Approximate values from a learned model for real and hypothetical materials (not simulated directly):

Al3Rh2Pt (space group C2/m) by ML-r²SCAN → resistivity times mean free path along worst axis 18 ×10⁻¹⁶ Ω m²
BaTeO3 (space group P21/m), palladium-on-oxygen substitution, in the growth that favours it most by ML-r2SCAN with HSE06 band edges (remark: further charges may be stable) → formation energy with Fermi level at valence band top (charge +2) -0.8 eV
Cs2Co2PaS4 (space group C2/m) by ML-r²SCAN → hole density of states mass 7 m_e
Sc2MgIr4Ga (space group P31m) by ML-r²SCAN → reflectance (dip in reflectance) 40 %
PdAgAu6 (space group Amm2) by ML-r²SCAN → reflectance (450 nm) 51 %
In2Li3Au4 (space group C2/m) by ML-r²SCAN → resistivity times mean free path 13 ×10⁻¹⁶ Ω m²
Gd4Hf3O12 (space group P-1) by ML-r2SCAN+SOC → valence spin splitting coefficient α 0.000 eV Å
Tl4In8Cu3Bi6 (space group P-421m) by ML-r2SCAN+rVV10 → permittivity at 633 nm (ε2) 27